Calculated results with some random noise added

| Formula | Symmetry | Case | Method | Remark | Result |
|---|---|---|---|---|---|
| polar orthorhombic HfO₂ | Pca2₁, no. 29 | magnesium–titanium complex (MgHf–TiHf) | approximate HSE | the host may rearrange around Mg_Hf–Ti_Hf(0) | transition level ε(2−/0) measured from the VBM 1.67 eV |
| corundum (Al₂O₃) | - | carbon–carbon complex (CAl–CAl) | approximate HSE | C_Al–C_Al(-4) may not be converged; C_Al–C_Al(-6) may not be converged | transition level ε(6−/4−) measured from the VBM 6.92 eV |
| ZrHfO₄ | Pc, no. 7 | aluminum–vacancy complex (AlZr–VO), ordered alloy | approximate HSE | - | transition level ε(−/0) measured from the VBM 3.67 eV |
| wurtzite GaN | P63mc | C on N's site next to Mn on Ga's site | approximate HSE | - | transition level ε(0/+) measured from the VBM 1.7 eV |